Surrogate-model predictions

## HgF2(110) with a ZrOS(110) overlayer
surrogate r2SCAN+rVV10 results
work of separation: 2.11 J/m^2